tetragonal FeTaVO₆ in P4₂nm, no. 102 was studied in ML-r2SCAN+U, where its density of states effective mass of holes equals 12 m_0.